Machine-learning estimates, not calculations

SrSn(001) deposited on V<sub>3</sub>Ge(110) by ML-estimated r²SCAN+rVV10 => work of separation 2.2 J/m²
La<sub>2</sub>BiO<sub>2</sub>(101) deposited on copper(111) by ML-estimated r²SCAN+rVV10 => work of separation 1.6 J/m²
Pd<sub>3</sub>Te<sub>2</sub>(110) deposited on tellurium dioxide (110) by ML-estimated r²SCAN+rVV10 (remark: this method failed a lab check: work of separation) => work of separation 0.7 J/m²
FeAl<sub>6</sub>(001) deposited on platinum diselenide (0001) by ML-estimated r²SCAN+rVV10 => work of separation 0.9 J/m²
MgPd(110) deposited on Nb<sub>5</sub>N<sub>6</sub>(10-10) by ML-estimated r²SCAN+rVV10 => work of separation 2.7 J/m²
titanium aluminide (101) deposited on ErMg(100) by ML-estimated r²SCAN+rVV10 => work of separation 2.5 J/m²
copper dialuminide (110) deposited on indium phosphide (111)A by ML-estimated r²SCAN+rVV10 (remark: this method failed a lab check: work of separation) => work of separation 1.7 J/m²
molybdenum disilicide (101) deposited on FeAl<sub>3</sub>Si<sub>2</sub>(110) by ML-estimated r²SCAN+rVV10 => work of separation 3 J/m²
gold(111) deposited on ruthenium dioxide (100) by ML-estimated r²SCAN+rVV10 => work of separation 1 J/m²
Nb<sub>6</sub>C<sub>5</sub>(021) deposited on zirconium(10-10) by ML-estimated r²SCAN+rVV10 => work of separation 4.5 J/m²
Fd-3m NdPt2(100) on Fm-3m BaO(100) by ML-estimated r²SCAN+rVV10 (remark: this method failed a lab check: work of separation) => work of separation 1.5 J/m²
molybdenum(110)/lead(II) oxide (001) by ML-estimated r²SCAN+rVV10 (remark: this method failed a lab check: a work of adhesion's change between two substrates) => work of separation 1 J/m²
cesium(100) deposited on titanium disulfide (0001) by ML-estimated r²SCAN+rVV10 (remark: this method failed a lab check: work of separation) => work of separation 0.9 J/m²
Pm-3n Mo3Ge(110) on R-3c Al2O3(01-12) by ML-estimated r²SCAN+rVV10 (remark: this method failed a lab check: work of separation) => work of separation 2 J/m²
I4/mcm Co2B(101) on Pnma MoGe2(001) by ML-estimated r²SCAN+rVV10 => work of separation 3.7 J/m²
HfPdSn(100) deposited on zinc telluride (110) by ML-estimated r²SCAN+rVV10 => work of separation 1.1 J/m²
thallium fluoride (100) deposited on NiSi<sub>3</sub>P<sub>4</sub>(100) by ML-estimated r²SCAN+rVV10 => work of separation 0.3 J/m²
aluminum nitride (10-10) deposited on Ca<sub>4</sub>P<sub>2</sub>O(001) by ML-estimated r²SCAN+rVV10 => work of separation 1.2 J/m²
V<sub>8</sub>N(100) deposited on SrGa<sub>4</sub>(112) by ML-estimated r²SCAN+rVV10 => work of separation 3.2 J/m²
bismuth ruthenate (110) deposited on gold(110) by ML-estimated r²SCAN+rVV10 => work of separation 1.5 J/m²
I4/mmm Sr3Ti2O7(001) on Fdd2 PdF4(010) by ML-estimated r²SCAN+rVV10 => work of separation 1.6 J/m²
nickel(001)/layered boron nitride-type boron nitride (0001) by ML-estimated r²SCAN+rVV10 (remark: this method failed its lab check) => work of separation 0.5 J/m²
P63mc ZnO(0001)A on R-3m NaScO2(0001) by ML-estimated r²SCAN+rVV10 => work of separation 1.6 J/m²
Pnma LaYO3(100) on F-43m ZnTe(110) by ML-estimated r²SCAN+rVV10 => work of separation 1.2 J/m²